Estimates only: a machine-learned model predicted what each named method would give, and no value below is a calculation or measurement. Some random noise has been added.

Density functional theory with ML-predicted HSE06 puts the neutral complex binding energy for the Ta interstitial next to a single Ba atom replacing Ge in germanium at 2.5 eV.
For reference, the ML-predicted HSE06 defect binding energy (pair and separate parts all uncharged, positive means bound) for the Ag_Si substitutional defect as a nearest neighbour of an extra Co atom between lattice sites in silicon is 1.5 eV.
In the case of the 1NN complex of substitutional Mn on the Si site with Br at a site normally held by Ge in SiGe (F-43m) (remark: all defects neutral), the defect-defect binding energy from ML-predicted HSE06 is 2.58 eV.
According to ML-predicted HSE06, the interstitial detachment energy (cost of moving the added interstitial far from the cluster, all species neutral) for the defect in Ge made by adding interstitial Li to a vacancy decorated with one Te on adjacent substitutional sites equals 1.71 eV.
When a single Fe interstitial next to the Y_Ge substitutional defect in SiGe (F-43m) (remark: all defects neutral) is treated with ML-predicted HSE06, the pair binding energy is 2.1 eV.
For the H_i defect added to a complex of one vacancy and two Al on adjoining lattice sites in germanium, we find the ML-predicted HSE06 trapping energy (energy released when the neutral cluster binds one more neutral interstitial) to be 2.1 eV.
